# Approximate values from a learned model for possibly hypothetical materials

Task: estimate the ML-r2SCAN+rVV10 result for NbSnTe (C2/m).
Answer: interband ε_2 at 2 eV 16

Task: estimate the ML-DFT-r2SCAN result for NNa2OTi6 (Fm-3m).
Answer: interband ε_2 at 2 eV 19

Task: estimate the ML-DFT-r2SCAN result for Nb2TaZr5 (I4/mmm).
Answer: interband ε_2 at 2 eV 14

Task: estimate the ML-DFT-r2SCAN result for AgBe2GaRu4 (P-6m2).
Answer: interband ε_2 at 2 eV 25

Task: estimate the ML-DFT-r2SCAN result for Re9Te4 (P21/c).
Answer: interband ε_2 at 2 eV 18

Q: What does ML-DFT-r2SCAN give for CoRuScZr (Pm-3m)?
A: The interband ε_2 at 2 eV is 19.

Q: What does ML-DFT-r2SCAN give for Ba2NiZn2 (R-3m)?
A: The interband ε_2 at 2 eV is 11.

Q: What does ML-DFT-r2SCAN give for PtRh6Ru (P4/mmm)?
A: The interband ε_2 at 2 eV is 33.

Task: estimate the ML-DFT-r2SCAN result for InMn2Zn (Fm-3m).
Answer: interband ε_2 at 2 eV 12

Q: What does ML-DFT-r2SCAN give for GaTi2V3 (R-3m)?
A: The interband ε_2 at 2 eV is 25.

Q: What does ML-r2SCAN+rVV10 give for BiGeTe2 (Cmmm)?
A: The interband ε_2 at 2 eV is 20.

Task: estimate the ML-DFT-r2SCAN result for Al2Ga5Pt3 (Ibam).
Answer: interband ε_2 at 2 eV 18

Task: estimate the ML-DFT-r2SCAN result for Cr9In7Ir7Ru4Zn7 (P21/m).
Answer: interband ε_2 at 2 eV 26

Q: What does ML-DFT-r2SCAN give for Mo5Nb5Sc2 (C2/m)?
A: The interband ε_2 at 2 eV is 27.

Task: estimate the ML-r2SCAN+rVV10 result for CNbS2V (I4/mmm).
Answer: interband ε_2 at 2 eV 12

Task: estimate the ML-DFT-r2SCAN result for Pd2PtRu9 (P4/mmm).
Answer: interband ε_2 at 2 eV 36

Q: What does ML-r2SCAN+rVV10 give for BeInSb (P4/nmm)?
A: The interband ε_2 at 2 eV is 29.

Task: estimate the ML-DFT-r2SCAN result for GaPtTm (Pnma).
Answer: interband ε_2 at 2 eV 12

Q: What does ML-DFT-r2SCAN give for AlRe2Sc (Fm-3m)?
A: The interband ε_2 at 2 eV is 18.

Q: What does ML-DFT-r2SCAN give for Sc3CuPd3Au (Cmmm)?
A: The interband ε_2 at 2 eV is 11.

Task: estimate the ML-r2SCAN+rVV10 result for Ba6In4Bi3N4 (P4mm).
Answer: interband ε_2 at 2 eV 11

Task: estimate the ML-DFT-r2SCAN result for AlNiTi (P-62m).
Answer: interband ε_2 at 2 eV 29

Task: estimate the ML-DFT-r2SCAN result for Au2BaZn3 (P6/mmm).
Answer: interband ε_2 at 2 eV 14

Task: estimate the ML-DFT-r2SCAN result for In8Mg3Sc3 (Immm).
Answer: interband ε_2 at 2 eV 28

Task: estimate the ML-DFT-r2SCAN result for Pt2ScZn (Pmmn).
Answer: interband ε_2 at 2 eV 18

Task: estimate the ML-DFT-r2SCAN result for HfZn2Mn (Cmcm).
Answer: interband ε_2 at 2 eV 22

Q: What does ML-DFT-r2SCAN give for BaCu3Pt2 (Cmcm)?
A: The interband ε_2 at 2 eV is 18.

Q: What does ML-DFT-r2SCAN give for Au2Ba22In3Sr12 (Cm)?
A: The interband ε_2 at 2 eV is 8.

Q: What does ML-DFT-r2SCAN give for Y3CSe (C2/c)?
A: The interband ε_2 at 2 eV is 8.

Q: What does ML-DFT-r2SCAN give for Pd9PtSn2 (P4/mmm)?
A: The interband ε_2 at 2 eV is 21.

Task: estimate the ML-DFT-r2SCAN result for Al4Ge2RuSc2 (I4/mmm).
Answer: interband ε_2 at 2 eV 15

Task: estimate the ML-DFT-r2SCAN result for Mn3Ti2Zr3 (R-3m).
Answer: interband ε_2 at 2 eV 23